Formula; Space group; Case; Theory; Remark; Result
Mg5CdS6; C2/m; Co on Cd's site, in the growth that favours it most; ML-r2SCAN with HSE06 band edges; further charges may be stable; formation energy (EF = Eg/2) 0.1 eV
orthorhombic ZrS3C6(100) slab; Pmn2_1, No. 31; -; ML-r²SCAN; -; specific surface energy 0.1 J m⁻²
interface of InAlP (In content 93.75%) with Al0.4375Ga0.5625As0.125Sb0.875, coherently strained to (110)-oriented GaSb; -; -; ML-HSE06 + SOC; this method failed a lab check; valence-band edge of In0.9375Al0.0625P above that of Al0.4375Ga0.5625As0.125Sb0.875 -0.7 eV
rhombohedral Sr3GaRhO6; R-3c, No. 167; -; ML-r²SCAN; -; average lattice thermal conductivity κL at 300 K without isotope scattering (Boltzmann transport equation, r2SCAN) 4 W/(m·K)